# Machine-learning estimates for known or invented materials

With ML-r²SCAN, we obtain for K2Ge(IO3)6 (R-3) a vibrational free energy (1000 K) of -259 meV/atom. Calculations on La2(CN2)3 (R-3c, rhombohedral) with ML-r²SCAN yield a vibrational free energy (1000 K) of -190 meV/atom. With ML-r2SCAN+U, we obtain for SrNiCr2O8 (R-3, rhombohedral) a vibrational free energy (1000 K) of -219 meV/atom. Calculations on Mn3Sn2Hg7Rh4 (Cmmm, orthorhombic) with ML-r²SCAN yield a vibrational free energy (1000 K) of -524 meV/atom. Calculations on Pb4SiS5 (P1, triclinic) with ML-r2SCAN+rVV10 yield a vibrational free energy (1000 K) of -467 meV/atom. With ML-r²SCAN, we obtain for MnAlO2 (R-3m) a vibrational free energy (1000 K) of -182 meV/atom. Calculations on AsOF (Cc, monoclinic) with ML-r2SCAN+rVV10 yield a vibrational free energy (1000 K) of -297 meV/atom. With ML-r²SCAN, we obtain for BaAl4S7 (Pmn21, orthorhombic) a vibrational free energy (1000 K) of -310 meV/atom. Calculations on GdMgAsO (Cm, monoclinic) with ML-r²SCAN yield a vibrational free energy (1000 K) of -331 meV/atom. Calculations on zinc diarsenide (C2/c, monoclinic) with ML-r²SCAN yield a vibrational free energy (1000 K) of -402 meV/atom. Calculations on anhydrous cesium alum (P-3m1, trigonal) with ML-r²SCAN yield a vibrational free energy (1000 K) of -168 meV/atom. Calculations on Li5Hf3Ga2F19 (C2/m, monoclinic) with ML-r²SCAN yield a vibrational free energy (1000 K) of -295 meV/atom. Calculations on Ag3AuS2 (P1, triclinic) with ML-r²SCAN yield a vibrational free energy (1000 K) of -527 meV/atom. Calculations on ZnScRhO4 (Imma, orthorhombic) with ML-r²SCAN yield a vibrational free energy (1000 K) of -198 meV/atom. With ML-r2SCAN+rVV10, we obtain for beryllium arsenide (P-4m2, tetragonal) a vibrational free energy (1000 K) of -230 meV/atom. Calculations on Ba2YFeO5 (P21/c, monoclinic) with ML-r2SCAN+U yield a vibrational free energy (1000 K) of -305 meV/atom. With ML-r²SCAN, we obtain for pyrite copper ditelluride a vibrational free energy (1000 K) of -531 meV/atom. Calculations on CoPd3 (Pmm2, orthorhombic) with ML-r²SCAN yield a vibrational free energy (1000 K) of -418 meV/atom. Calculations on B4H8Cl2IO3 (C2/c, monoclinic) with ML-r2SCAN+rVV10 yield a vibrational free energy (1000 K) of -31 meV/atom. With ML-r²SCAN, we obtain for Ta3P6SiO24 (R3, rhombohedral) a vibrational free energy (1000 K) of -147 meV/atom. With ML-r²SCAN, we obtain for Sr2Al2SiO7 (P21, monoclinic) a vibrational free energy (1000 K) of -180 meV/atom. Calculations on TmRuO4 (P-1, triclinic) with ML-r²SCAN yield a vibrational free energy (1000 K) of -214 meV/atom. With ML-r2SCAN+rVV10, we obtain for SnAs4Te7 (P-3m1, trigonal) a vibrational free energy (1000 K) of -529 meV/atom. Calculations on Fe2Ni2HgGeO8 (Pmm2, orthorhombic) with ML-r2SCAN+U yield a vibrational free energy (1000 K) of -222 meV/atom. With ML-r2SCAN+U, we obtain for CoGaF5 (I-4m2, tetragonal) a vibrational free energy (1000 K) of -263 meV/atom. Calculations on Ru4GaFe (P-1) with ML-r²SCAN yield a vibrational free energy (1000 K) of -357 meV/atom. Calculations on K2HgSI2 (Cmc21, orthorhombic) with ML-r2SCAN+rVV10 yield a vibrational free energy (1000 K) of -564 meV/atom. With ML-r2SCAN+U, we obtain for TlCrN2O7 (P21/c, monoclinic) a vibrational free energy (1000 K) of -212 meV/atom. Calculations on RhZrPt2Sb2 (I-42d, tetragonal) with ML-r²SCAN yield a vibrational free energy (1000 K) of -440 meV/atom. With ML-r2SCAN+rVV10, we obtain for Te2S (C2/m, monoclinic) a vibrational free energy (1000 K) of -502 meV/atom. With ML-r²SCAN, we obtain for YLaNb2O8 (I-4m2, tetragonal) a vibrational free energy (1000 K) of -244 meV/atom. With ML-r²SCAN, we obtain for CsPdAlF6 (Pnma, orthorhombic) a vibrational free energy (1000 K) of -308 meV/atom.